- tetragonal Lu2Mg4Ti2Zn2O13 [I41md]: ML-r2SCAN estimated least direct gap slope with log volume 0.60 eV
- orthorhombic HfP2Se7 [Fdd2]: ML-r2SCAN+rVV10 estimated least direct gap slope with log volume 0.86 eV
- monoclinic MnZr2S6 [C2/m]: ML-r2SCAN+rVV10 estimated least direct gap slope with log volume 2.20 eV
- orthorhombic AuSBr [Pnma]: ML-r2SCAN+rVV10 estimated least direct gap slope with log volume 0.66 eV
- trigonal Sr5Cu4O15 [P-3c1]: ML-r2SCAN estimated least direct gap slope with log volume 0.68 eV
- C10H8CdN6Se2 [Cmce]: ML-r2SCAN+rVV10 estimated least direct gap slope with log volume 0.95 eV
- monoclinic BaMg2O4H2 [C2/m]: ML-r2SCAN estimated least direct gap slope with log volume -4.14 eV
- rhombohedral CoPt3O8 [R-3m]: ML-r2SCAN+rVV10 estimated least direct gap slope with log volume 0.83 eV
- monoclinic Sc3VI12 [C2/c]: ML-r2SCAN+rVV10 estimated least direct gap slope with log volume 1.05 eV
- tetragonal Ba3Y2O6 [I4/mmm]: ML-r2SCAN estimated least direct gap slope with log volume -0.87 eV
- monoclinic CaCr4O6 [P21]: ML-r2SCAN+U estimated least direct gap slope with log volume 1.09 eV